Calculated results with some random noise added

bixbyite In2O3 (Ia-3), Hf on In's site next to a vacancy of O by approximate HSE06 hybrid DFT => transition level ε(3+/2+) measured from the VBM 2.12 eV
bulk 2H-molybdenum disulfide, Ar_i diffusion, neutral by approximate r2SCAN meta-GGA (remark: r2SCAN's barrier changed by -0.35 eV from the smaller supercell to the larger, so it may not be converged in the cell's size) => migration barrier in the (0 0 1) plane 1.15 eV
Al2O3 (C2/m), N migration by the vacancy mechanism, θ-phase, on O's site, paired with a vacancy of O, charge +1 by approximate r2SCAN meta-GGA => migration barrier height along [0 1 0] 2.83 eV
monoclinic hafnium oxide (#14), scandium-for-hafnium substitution adjacent to a strontium-for-hafnium substitution by approximate HSE06 hybrid DFT (remark: the host may rearrange around Sc_Hf–Sr_Hf(0); the host may rearrange around Sr_Hf(+1)) => association energy for Sc_Hf[-] + Sr_Hf[+] ⇌ (Sc_Hf–Sr_Hf)[0] (energy cost of separating the pair) 0.88 eV
ordered Hf0.5Zr0.5O2 (#7), carbon-for-oxygen substitution adjacent to a nitrogen-for-oxygen substitution, an ordered alloy by approximate HSE06 hybrid DFT (remark: a level of C_O–N_O may be missing) => association energy for C_O[2-] + N_O[-] ⇌ (C_O–N_O)[3-] (energy cost of separating the pair) -0.27 eV
hexagonal lanthanum oxide, silicon-for-lanthanum substitution adjacent to an oxygen interstitial by approximate HSE06 hybrid DFT => transition level ε(2+/+) measured down from the CBM 4.09 eV
4H-silicon carbide, arsenic-for-silicon substitution adjacent to a carbon interstitial by approximate HSE06 hybrid DFT => association energy for As_Si[+] + C_i[-] ⇌ (As_Si–C_i)[0] (energy cost of separating the pair) 0.44 eV
monoclinic ZrO2 (P21/c), La on Zr's site next to interstitial H by approximate HSE06 hybrid DFT => association energy for La_Zr[-] + H_i[-] ⇌ (La_Zr–H_i)[2-] (energy cost of separating the pair) 0.06 eV
hexagonal gallium nitride, sulfur-for-nitrogen substitution adjacent to a nitrogen interstitial by approximate HSE06 hybrid DFT => association energy for S_N[+] + N_i[-] ⇌ (S_N–N_i)[0] (energy cost of separating the pair) 1.31 eV
beta-gallium oxide (#12), zinc-for-gallium substitution adjacent to a zinc-for-gallium substitution by approximate HSE06 hybrid DFT (remark: the host may rearrange around Zn_Ga–Zn_Ga(+1)) => association energy for Zn_Ga[0] + Zn_Ga[+] ⇌ (Zn_Ga–Zn_Ga)[+] (energy cost of separating the pair) 0.56 eV
wurtzite beryllium oxide, Mg_i diffusion, +2 charge state by approximate r2SCAN meta-GGA (remark: In r2SCAN a form with the displaced host atom further from the guest, or the host further rearranged, lies up to 0.2 eV below the lowest compact form) => migration barrier in the (0 0 1) plane 0.72 eV
wurtzite ZnO (P63mc), vacancy of Zn next to a vacancy of Zn by approximate HSE06 hybrid DFT (remark: the host may rearrange around v_Zn–v_Zn(0); the host may rearrange around v_Zn–v_Zn(-1)) => transition level ε(0/-) measured from the VBM 0.44 eV
cuprous oxide (#224), magnesium-for-copper substitution adjacent to a vacancy on the copper sublattice by approximate HSE06 hybrid DFT => association energy for EF = Ev + Eg/2 (energy cost of separating the pair) 2.53 eV
germanium-I, substitutional carbon atom adjacent to a substitutional nitrogen atom by approximate HSE06 hybrid DFT => transition level ε(-/2-) measured from the VBM 0.49 eV
hexagonal boron nitride, Si_i diffusion, neutral, unpaired electrons: 2 by approximate HSE06 hybrid DFT => migration barrier in the (0 0 1) plane 0.25 eV
WS2 (P63/mmc), La migration by the interstitial mechanism, bulk 2H, charge +3 by approximate r2SCAN meta-GGA (remark: r2SCAN's barrier changed by -0.44 eV from the smaller supercell to the larger, so it may not be converged in the cell's size) => migration barrier in the (0 0 1) plane 2.24 eV
carbon (#227), substitutional arsenic atom adjacent to a substitutional arsenic atom by approximate HSE06 hybrid DFT (remark: As_C–As_C(0) has rearranged away from the named sites; the host may rearrange around As_C–As_C(0); As_C–As_C(0) may not be converged) => association energy for neutral pair from neutral constituents (energy cost of separating the pair) 1.4 eV
Y2O3 (Ia-3), Ti migration by the interstitial mechanism, bixbyite, charge +2, unpaired electrons: 2 by approximate r2SCAN meta-GGA => 3D migration energy barrier Em 1.99 eV
rutile tin dioxide, vacancy on the tin sublattice by approximate HSE06 hybrid DFT (remark: v_Sn(0) can rearrange into a lower defect; the host may rearrange around v_Sn(0); the host may rearrange around v_Sn(-1); v_Sn can rearrange into a lower defect) => transition level ε(0/-) measured from the VBM 2.23 eV
zircon-type hafnium silicate, aluminum-for-silicon substitution adjacent to a lanthanum-for-hafnium substitution by approximate HSE06 hybrid DFT (remark: Al_Si–La_Hf can rearrange into a lower defect) => association energy for Al_Si[0] + La_Hf[0] ⇌ (Al_Si–La_Hf)[0] (energy cost of separating the pair) 0.07 eV
zinc telluride (#216), phosphorus-for-tellurium substitution adjacent to a vacancy on the zinc sublattice by approximate HSE06 hybrid DFT (remark: P_Te–v_Zn can rearrange into a lower defect) => transition level ε(-/2-) measured from the VBM 0.69 eV
2H-WSe2 (P63/mmc), Cl on Se's site next to N on Se's site by approximate HSE06 hybrid DFT => association energy for neutral pair from neutral constituents (energy cost of separating the pair) 2.02 eV
diamond cubic silicon (#227), substitutional platinum atom adjacent to an interstitial lithium atom by approximate HSE06 hybrid DFT => association energy for Pt_Si[-] + Li_i[+] ⇌ (Pt_Si–Li_i)[0] (energy cost of separating the pair) 0.49 eV
low quartz (silica), carbon-for-oxygen substitution adjacent to a nitrogen-for-oxygen substitution by approximate HSE06 hybrid DFT => association energy for C_O[0] + N_O[0] ⇌ (C_O–N_O)[0] (energy cost of separating the pair) 2.44 eV